Please note that all values here are machine-learned estimates of the indicated method's results, not actual calculations or measurements. Some random noise has been added.

For the defect in diamond-cubic Ge (Fd-3m) made by adding a single fluorine interstitial to a complex of one vacancy and three S on adjoining lattice sites, the trap binding energy (last interstitial only, all species neutral, positive if trapped) at the ML-estimated HSE06 hybrid DFT level of theory is 2.36 eV.
Using ML-estimated HSE06 hybrid DFT, we find that the binding energy E$_{b}$ (energy released on pairing) for neutral defects for the C$_{O}$–Fe$_{Hf}$ center in monoclinic ordered Hf$_{0.5}$Zr$_{0.5}$O$_{2}$ (Pc, atomically ordered alloy) is 2.85 eV.
The ML-estimated HSE06 hybrid DFT value of the trapping energy (energy released when the neutral cluster binds one more neutral interstitial) for interstitial copper trapped by a vacancy with one B on neighbouring lattice sites in α-germanium is 3.54 eV.
Applied to Mg (0001) on B-terminated VB$_2$ (0001) (aluminium diboride type) with 4.0e14 hydrogen atoms per square centimetre trapped beneath the film (remark: this method has passed no lab check, and failed one on pairs that react), ML-estimated r²SCAN+rVV10 gives the interfacial work of separation as 2.1 J/m^2.
For reference, the ML-estimated HSE06 hybrid DFT pair binding energy (neutral defects, positive means attraction) for the complex formed by zinc substituting for germanium and oxygen substituting for germanium (ZnGe–OGe) in zinc-blende Si$_{0.5}$Ge$_{0.5}$ (chemically ordered alloy) is 1.4 eV.
Using ML-estimated r²SCAN+rVV10, we find that the work of adhesion (energy per area to part the interface into relaxed surfaces, leaving the impurity where the energy is lower) for Pd (111) deposited over 4.1e14 nitrogen atoms per square centimetre on NbN (001) (rock salt type) (remark: this method has passed no lab check, and failed one on pairs that react) is about 2.5 J/m^2.
